Machine-learning estimates, not calculations

estimated r²SCAN+rVV10 predicts that Au(111) grown on CuAu(110) has a work of separation of 2.7 J m-2.
estimated r²SCAN+rVV10 gives Pa-3 PdSb2(100) on Fm-3m LaP(100) (remark: this method failed a lab check: work of separation) a work of separation of 1 J m-2.
estimated r²SCAN+rVV10 gives CrB$_4$(001) grown on TiGa$_3$(101) a work of separation of 3.6 J m-2.
estimated r²SCAN+rVV10 predicts that RuB$_2$(001) grown on Zr$_2$InN(10$\bar{1}$0) has a work of separation of 2.2 J m-2.